According to ML-HSE06, MgHfO2F2 [Cmmm, No. 65] has a high-frequency relative permittivity of 2.86.
At the ML-r2SCAN level, amorphous Zn62W32Ge6 oxide (remark: a learned potential made the glass) shows a total dielectric constant (electronic + ionic) of 11.9.
At the ML-r2SCAN+rVV10 level, amorphous Ca53Se47 oxide (remark: a learned potential made the glass) shows a formation energy per atom (E_form) of -2.21 eV per atom.
At the ML-r2SCAN level, a largely disordered ScSr/a-Al2O3 stack, interfacial oxygen 4.5 nm⁻² (remark: a learned potential made the glass; this method failed a lab check) shows an effective work function of the metal on the dielectric of 3.08 eV.
At the ML-r2SCAN+rVV10 level, NH4SnI3 [Pnma] shows a G-modulus of 6.7 GPa.
At the ML-r2SCAN level, Zn3InGaO6 [Cm, No. 8] shows a G-modulus of 52 GPa.
According to ML-r2SCAN+D3, non-crystalline Te70Sb20Se10 (remark: a learned potential made the glass) has a formation energy per atom (ΔE_f) of 0.03 eV per atom.
According to ML-r2SCAN, Y2Zn2S5 [P-4m2, No. 115] has a CBM effective mass of 0.41 m₀.
At the ML-r2SCAN level, amorphous Ca46Al54 (remark: a learned potential made the glass) shows a formation energy per atom (E_form) of -0.14 eV per atom.
According to ML-HSE06, InAl4Sb4P [R3m, No. 160] has a predicted bandgap energy of 1.26 eV.
According to ML-r2SCAN+D3, non-crystalline Ge40As19Te41 (at.%) (remark: a learned potential made the glass) has a predicted bandgap without tail states of 1.00 eV.
At the ML-r2SCAN+rVV10 level, bilayer MnBr2 (remark: this method failed a lab check) shows a work of separation of 0.195 J m-2.
According to ML-r2SCAN, a crystalline Ni3Ir/a-Al2O3 stack (remark: a learned potential made the glass; this method failed a lab check) has an effective work function of the metal on the dielectric of 4.99 eV.
At the ML-HSE06 + spin-orbit coupling level, GaAs/InAs0.9375P0.0625 on GaAs(001) (remark: this method failed a lab check) shows a ΔE_c (InAs0.9375P0.0625 relative to GaAs) of -0.56 eV.
At the ML-r2SCAN level, the MnFeZr2O5N(0001) surface [P31m, No. 157] (from the bulk band edges) shows a VBM depth below vacuum of 4.71 eV.
At the ML-r2SCAN level, Ba2BiOsO6 [R-3, No. 148] shows a high-frequency relative permittivity of 6.88.